Predictions of a model fitted to DFT for real and hypothetical materials (not simulated directly)

Calculations on the Ge–Co antisite pair in YCoGe [P6₃/mmc, No. 194] (charge: 0) with ML-DFT-r2SCAN yield an energy cost of swapping two nearby atoms of 1.60 eV.
Calculations on the Sn–Se antisite pair in tin selenide [Pnma, No. 62] (charge: 0) with ML-r²SCAN+rVV10 yield an energy cost of swapping two nearby atoms of 2.78 eV.
With ML-DFT-r2SCAN, we obtain for the Bi–In antisite pair in Bi₂In₄O₉ [Pbam, No. 55] (charge: 0) an energy cost of swapping two nearby atoms of 1.44 eV.
With ML-DFT-r2SCAN, we obtain for the Ce–Rb antisite pair in Rb₅CeCu₄I₂O₅ [Cmmm, No. 65] (charge: 0) an energy cost of swapping two nearby atoms of 2.01 eV.
Calculations on the Bi–Lu antisite pair in La₄LuBiV₆O₂₄ [C2, No. 5] (charge: 0) with ML-DFT-r2SCAN yield an energy cost of swapping two nearby atoms of 0.29 eV.
With ML-DFT-r2SCAN, we obtain for O and B on each other's sites in B3O [P-4m2] (charge: 0) an energy cost of swapping two nearby atoms of 7.23 eV.
Calculations on the Co–Te antisite pair in cobalt(II) telluride [R3̄m, No. 166] (charge: 0) with ML-r²SCAN+rVV10 yield an energy cost of swapping two nearby atoms of 4.07 eV.
With ML-DFT-r2SCAN, we obtain for the Co–Ni antisite pair in CoNiSn₄ [P4/mmm, No. 123] (charge: 0) an energy cost of swapping two nearby atoms of 0.22 eV.
With ML-DFT-r2SCAN, we obtain for the C–As antisite pair in Al₈C₃As₄ [R3̄m, No. 166] (charge: 0) an energy cost of swapping two nearby atoms of 0.90 eV.
With ML-DFT-r2SCAN, we obtain for the Mn–Si antisite pair in MnSi₄P₄ [P1, No. 1] (charge: 0) an energy cost of swapping two nearby atoms of 2.26 eV.
With ML-DFT-r2SCAN, we obtain for the Ag–Ge antisite pair in Tm₁₀Be₃Ag₆Ge₃Se₁₂S₁₉ [P1̄, No. 2] (charge: 0) an energy cost of swapping two nearby atoms of 1.48 eV.
Calculations on the Rh–V antisite pair in Rh₃V₂O₁₀ [P4₂/mnm, No. 136] (charge: 0) with ML-r²SCAN+U yield an energy cost of swapping two nearby atoms of 0.22 eV.
With ML-DFT-r2SCAN, we obtain for the S–Te antisite pair in ordered ZnTe₀.₇₅S₀.₂₅ [P4̄3m, No. 215] (charge: 0) an energy cost of swapping two nearby atoms of -0.15 eV.
With ML-r²SCAN+rVV10, we obtain for the Ge–Se antisite pair in germanium selenide [Pnma, No. 62] (charge: 0) an energy cost of swapping two nearby atoms of 2.50 eV.
With ML-DFT-r2SCAN, we obtain for the Si–Cd antisite pair in cadmium metasilicate [C2/c, No. 15] (charge: 0) an energy cost of swapping two nearby atoms of 3.88 eV.
With ML-DFT-r2SCAN, we obtain for In and Ni on each other's sites in Cu2Ni2In [P4/mbm] (charge: 0) an energy cost of swapping two nearby atoms of 1.24 eV.
With ML-r²SCAN+rVV10, we obtain for Al and Bi on each other's sites in Pr3Al3Bi4 [I-43d] (charge: 0) an energy cost of swapping two nearby atoms of 1.44 eV.
Calculations on B and Pd on each other's sites in ErPd2B2C [I4/mmm] (charge: 0) with ML-DFT-r2SCAN yield an energy cost of swapping two nearby atoms of 2.85 eV.
With ML-DFT-r2SCAN, we obtain for the Ru–Co antisite pair in NbCoRuAl [F4̄3m, No. 216] (charge: 0) an energy cost of swapping two nearby atoms of 0.14 eV.
Calculations on the C–N antisite pair in La₂(CN₂)₃ [C2/m, No. 12] (charge: 0) with ML-DFT-r2SCAN yield an energy cost of swapping two nearby atoms of 2.53 eV.
With ML-DFT-r2SCAN, we obtain for the In–Pd antisite pair in PdIn [Fdd2, No. 43] (charge: 0) an energy cost of swapping two nearby atoms of 1.55 eV.
With ML-DFT-r2SCAN, we obtain for Zr and Fe on each other's sites in FeCo6Zr5 [Cmmm] (charge: 0) an energy cost of swapping two nearby atoms of 0.45 eV.
With ML-DFT-r2SCAN, we obtain for the Pt–Fe antisite pair in HfFePt₂ [I4/mmm, No. 139] (charge: 0) an energy cost of swapping two nearby atoms of 0.87 eV.
Calculations on the P–Bi antisite pair in bismuth phosphate [P6₃/mmc, No. 194] (charge: 0) with ML-DFT-r2SCAN yield an energy cost of swapping two nearby atoms of 5.81 eV.